Machine-learning estimates, not calculations

Crystal	Method	Remark	Work of separation [J/m²]
Fm-3m Al(111) on F-43m InAs(111)A	surrogate r²SCAN+rVV10	this method failed a lab check: work of separation	1.1
RbF(100) on top of As2Te3(100)	surrogate r²SCAN+rVV10	-	0.2
Fm-3m Co2FeAl(110) on P63/mmc Nb2AlC(0001)	surrogate r²SCAN+rVV10	-	5
Ibam Ba2ZnAs2(110) on I-42d CuGaSe2(101)	surrogate r²SCAN+rVV10	-	0.8
F-43m TiCoSb(100) on I4/m Ba2CaWO6(110)	surrogate r²SCAN+rVV10	-	1.7
C2/m CoGe(100) on R3m KBrO3(11-20)	surrogate r²SCAN+rVV10	this method failed a lab check: work of separation	1.4
I4/mmm Na2HgO2(001) on R-3m KBiS2(11-20)	surrogate r²SCAN+rVV10	-	0.3
I4/mcm Co2B(211) on Fm-3m Au(111)	surrogate r²SCAN+rVV10	-	2.9
KYS2(0001) on top of NaYS2(0001)	surrogate r²SCAN+rVV10	-	1.4
P42/mnm CrO2(110) on Pnma YF3(010)	surrogate r²SCAN+rVV10	this method failed a lab check: work of separation	0.5
Al3Sc(111) on SrMoO3(110) (cubic perovskite structure)	surrogate r²SCAN+rVV10	this method has passed no lab check, and failed one on pairs that react	1.9
Cr(110)/Sn-terminated CaSnO3(010) interface	surrogate r²SCAN+rVV10	this method failed a lab check: a work of adhesion's change between two substrates	3.4
P-6m2 NbN(10-10) on Fm-3m CdF2(110)	surrogate r²SCAN+rVV10	this method failed a lab check: work of separation	1
MgS(100) on top of Ba2BiSbO6(01-12)	surrogate r²SCAN+rVV10	-	0.7
La(111)/GaN(11−20) interface	surrogate r²SCAN+rVV10	this method failed its lab check	2.5
LaNi2(111) on top of TiW(111) [bcc (111)]	surrogate r²SCAN+rVV10	-	3
I4/mmm ZrH2(101) on P63/mmc Ta2AlC(0001)	surrogate r²SCAN+rVV10	-	3.4
Bi3Se4(0001) on top of Ti3Al(10-10)	surrogate r²SCAN+rVV10	-	2.9
R-3 BiI3(01-12) on Fm-3m GeTe(111)	surrogate r²SCAN+rVV10	-	0.4
ZrSi2(001) on top of CdSnAs2(110)	surrogate r²SCAN+rVV10	this method failed a lab check: work of separation	1.3
Pt3Si(10-1) on top of MoN(10-11)	surrogate r²SCAN+rVV10	-	3.4
ScSe(100) on top of ScSb(100)	surrogate r²SCAN+rVV10	-	0.6
NdHg(100) on top of Ca4Sb2O(001)	surrogate r²SCAN+rVV10	this method failed a lab check: work of separation	1.1
NiAl(110) on top of Sr3BiN(110)	surrogate r²SCAN+rVV10	this method failed a lab check: work of separation	1
Sr4As2O(001) on top of monoclinic ZrO2(11-1)	surrogate r²SCAN+rVV10	-	0.7
Bi2S3(100) on top of CaF2(110)	surrogate r²SCAN+rVV10	-	0.3
InP(110) on top of Rb2HgO2(001)	surrogate r²SCAN+rVV10	-	0.2
PrH2(110) on top of Au(100)	surrogate r²SCAN+rVV10	-	2.2
I-42m Ag2ZnSnS4(103) on R-3m Sr3P2O8(01-15)	surrogate r²SCAN+rVV10	-	0.9
Ti(10-11) on top of Na2O(110)	surrogate r²SCAN+rVV10	this method failed a lab check: work of separation	2.1
hexagonal C(0001) on top of ZrGe2(021)	surrogate r²SCAN+rVV10	-	0.4
In(101)/NbSi2(11−21) interface	surrogate r²SCAN+rVV10	this method has passed no lab check, and failed one on pairs that react	1.9